ML-DFT-r2SCAN gives the (111) surface of Sr4IrGa (space group C2/c) a specific surface energy of 0.5 J m⁻². ML-RPBE predicts that the (100) surface of Fe3Co4Al (space group P4/mmm) has a hydrogen adsorption energy calculated with the RPBE functional of -0.6 eV. ML-r²SCAN+rVV10 with HSE06 band edges predicts that the CuAlSe$_2$(110)/rhombohedral MoS$_2$(0001) interface has a hole barrier from the film into the substrate of -0.2 eV. ML-r²SCAN+rVV10 gives As$_5$ClSr$_8$ (space group I-4) a shear modulus μ of 25 GPa.